Estimates, from a fitted model

# ML-estimated average volume per atom [Å³ per atom]; ML-estimated melting point [kelvin]; ML-estimated Debye temperature [K]; ML-estimated formation enthalpy [eV/atom]; ML-estimated Young's modulus [GPa]
Yb2ZnAs2 22.7, 1593, 240, -1.11, 90
LiAlCl3.8Br0.2 25.4, 475, 202, -1.92, 16
NdSc3 26.9, 1472, 264, -0.11, 65
TbGePd 19.23, 1792, 282, -1.03, 140
KLiH4Se2Cl2O6 14.54, 526, 251, -1.21, 27
SiSr4O8H14Se2F6 11.27, 776, 343, -1.99, 49
CoTi0.78Zr0.22O3 10.37, 1770, 558, -2.54, 200
K0.25Li0.75Zr2NiF11 13.58, 1133, 382, -3.51, 73
Ho8Mn4Pb5O21 14.27, 1761, 312, -2.76, 130
K6N2SeO2 24.6, 795, 228, -0.97, 26
ZnAg2H8S2O12 10.29, 608, 297, -1.20, 34
MnSn0.2Ti0.8B2O6 9.76, 1429, 612, -2.67, 180
As2KO8V 14.33, 1012, 346, -1.81, 61
ScSiNO2 [P63/mcm, hexagonal] 11.78, 2043, 686, -2.88, 220
Sr0.25Ba0.75Sb2O6 15.33, 1863, 360, -2.13, 110
HoSiNi 16.74, 1792, 340, -0.86, 170